Estimates for ideal, clean interfaces

We ran estimated r²SCAN+rVV10 on the HfRu (111)/Nb5N6 (0001) interface and found that its work of separation is 3.55 J m-2.